Rough figures, taken from calculations and perturbed at random.

The ε(0/1−) − Ev for the Ga-S pair (Ga_{Si}–S_{O}) in α-quartz silica, according to approximate PBE0, is 3.60 eV.
For the Zn0.3125Cd0.6875Se/GaP0.1875Sb0.8125 heterojunction on a (110) InAs substrate (remark: this method failed a lab check: barrier for electrons), we find the approximate HSE06 + SOC conduction band discontinuity ΔEc (positive if higher in GaP0.1875Sb0.8125) to be about 0.17 eV.
Modelling PtSTe on In2Se3-oct (remark: unreliable, as it has next to no gap) with approximate r2SCAN+rVV10 with HSE06 band edges, one finds that the conduction band discontinuity ΔEc (positive if higher in PtSTe) is about 1.37 eV.
Evaluating the binding energy of the complex for Ga_{Al}[0] + N_{O}[1−] -> (Ga_{Al}–N_{O})[1−] (> 0 is attractive) for the Ga-N pair (Ga_{Al}–N_{O}) in theta-alumina with approximate HSE06 gives 0.25 eV.
With approximate r2SCAN, the interfacial segregation energy relative to bulk Si0.5Ge0.5 for the copper interstitial defect at the interface formed by Si0.5Ge0.5 on the (001) face of silicon (impurity sheet density 0.84×10¹⁴ cm⁻²) (remark: another sort of site lies lower; the alloy is an ordered stand-in) is -0.2 eV.
The approximate HSE06 + SOC result for the valence band discontinuity ΔEv (positive if higher in InAs0.3125Sb0.6875) of the InAs0.3125Sb0.6875/In0.8125Ga0.1875Sb heterojunction on a (001) In0.8125Ga0.1875Sb substrate (remark: a layer has next to no gap) is about -0.04 eV.
